Surrogate-model predictions for possibly hypothetical materials (not calculations):

K3AcLa2Zr3Ni2S12 (space group P-1) by ML-DFT-HSE06 → predicted electronic band gap 1.28 eV